Values estimated by a neural network for possibly hypothetical materials (not calculations):

| Crystal | Functional | Remark | Density [g/cm³] |
|---|---|---|---|
| amorphous 43.9In<sub>2</sub>O<sub>3</sub>–37.4MgO–18.7TeO<sub>2</sub> (mol%) | ML-r2SCAN+rVV10 | a learned potential made the glass | 5.97 |